These calculated values have been blurred a little, so none is exact.

Q: What is the approximate r²SCAN energy barrier for migration within the (0 0 1) plane for interstitial Zn (Zn$_{i}$) diffusion in hexagonal La$_{2}$O$_{3}$ (P-3m1, #164, net charge 0)? A: about 1.1 eV.
With approximate r²SCAN, the three-dimensional migration energy for diffusion of the Mg$_{Ta}$-V$_{Ta}$ complex in rock-salt TaC (Fm-3m, #225) (remark: The lowest form has the vacancy as far from the guest as the definition allows, so they may repel, and be kept together only by the definition) is 5.52 eV.
According to approximate r²SCAN, the three-dimensional migration energy for N migration by the vacancy mechanism in GaP (F-43m, zinc-blende, on P's site, paired with a vacancy of P, charge +1) (remark: At the lowest form or the saddle a carrier is only weakly bound, and spreads over much of the supercell) equals about 2.7 eV.
The table lists the approximate HSE three-dimensional migration energy for interstitial In (In$_{i}$) diffusion in diamond-cubic Si (Fd-3m, #227, singly positive) as 1.84 eV.
Density functional theory with approximate r²SCAN puts the E$_{mig}$ along [0 1 0] for interstitial Pd (Pd$_{i}$) diffusion in θ-Al$_{2}$O$_{3}$ (C2/m, #12, net charge 0) at about 0.0 eV.
Our approximate r²SCAN estimate of the energy barrier for migration within the (0 0 1) plane for interstitial Be (Be$_{i}$) diffusion in hexagonal La$_{2}$O$_{3}$ (P-3m1, #164, doubly positive) (remark: The lowest form's or the saddle's largest moves, in the smaller cell and then in HSE06, add up to over 0.8 Å, so HSE06's value is less sure) is about 0.6 eV.
With exchange and correlation described by approximate HSE, the E$_{mig}$ along [0 1 0] for Zr migration by the vacancy mechanism in Al2O3 (C2/m, θ-phase, on Al's site, paired with a vacancy of Al, charge -2) is 2.56 eV.
According to approximate HSE, the three-dimensional migration energy for interstitial Cu (Cu$_{i}$) diffusion in monoclinic HfO$_{2}$ (P2$_{1}$/c, #14, doubly positive, unpaired electrons: 1) equals about 3.16 eV.
Approximate HSE puts the energy barrier for migration within the (0 0 1) plane for C migration by the interstitial mechanism in WSe2 (P63/mmc, bulk 2H, charge 0) at about 2.28 eV.
Q: What is the approximate r²SCAN three-dimensional migration energy for interstitial Mo (Mo$_{i}$) diffusion in diamond-cubic Ge (Fd-3m, #227, singly positive, unpaired electrons: 1) (remark: The search reached its limit of time before it had tried every likely hop, so a lower path is likelier than usual; The program warned of excitonic_instability at the lowest form or on the highest hop, so an electronic state may not be the lowest; If the spin changes on the way, to 3 unpaired electrons, the barrier in r2SCAN could be as low as 0.68 eV; If the spin changes on the way, to 5 unpaired electrons, the barrier in r2SCAN in the smaller cell could be as low as 0.83 eV)? A: 1.2 eV.
What does approximate r²SCAN give for the E$_{mig}$ along [0 0 1] of interstitial Al (Al$_{i}$) diffusion in orthorhombic Si$_{2}$N$_{2}$O (Cmc2$_{1}$, #36, singly positive)? 0.4 eV.
